ML-r²SCAN+rVV10 with HSE06 band edges predicts that monolayer ZrS$_{2}$ on a PtTe electrode (remark: this method failed a lab check) has a barrier height Φ$_{Bn}$ of 0.29 eV.
ML-HSE06 hybrid DFT gives KBi$_{2}$O$_{9}$HP$_{2}$ (space group P2$_{1}$/m) an electronic contribution to the dielectric constant of 3.34.
ML-DFT (PBEsol) predicts that η-Mn$_{3}$W$_{3}$C has a G-modulus of 159 GPa.
ML-r²SCAN+rVV10 predicts that Ni$_{2}$Cu$_{2}$Cr$_{8}$Te$_{20}$Se (space group F$\bar{4}$3m) (remark: without LO-TO splitting) has a highest optical phonon frequency at Γ of 264 cm^-1.
ML-r²SCAN+rVV10 gives amorphous Ge$_{5}$As$_{21}$Se$_{45}$S$_{29}$ (at.%) (remark: a learned potential made the glass) a material density of 3.70 g/cm3.
ML-r²SCAN with HSE06 band edges predicts that CaAg on top of β-Ga$_{2}$O$_{3}$(001) (remark: this method failed a lab check) has a barrier height Φ$_{Bn}$ of -0.05 eV.
ML-r2SCAN meta-GGA gives amorphous Ta66Y20S14 oxide (remark: a learned potential made the glass) an energy of formation of -2.97 eV per atom.
ML-r²SCAN+rVV10 gives zinc peroxide (ZnO$_{2}$) (space group C2/m) (remark: without LO-TO splitting) a highest optical phonon frequency at Γ of 960 cm^-1.